Values estimated by a neural network for known or invented materials (not first-principles results):

Sr2ZnBiAs (P21/m) | ML-r2SCAN+rVV10 | bulk modulus 34.4 GPa
Pr4Nb7Ga2Te8 (P1) | ML-DFT (r2SCAN) | bulk modulus 76 GPa